Surrogate-model predictions

Formula, Space group, System, Theory, Remark, (+1/0) donor level above the valence band [eV]
3C-carborundum, F-43m, Se_Si-Al_Si pair, estimated HSE06, shallow levels aren't counted, 2.12